Machine-learning estimates, not calculations

HfO2 in Pca21, substitutional Ti on the Hf sublattice beside a K_Hf substitution; ML-estimated HSE06 (remark: shallow levels aren't counted); -3/-4 transition level relative to the CBM (downward): 1.52 eV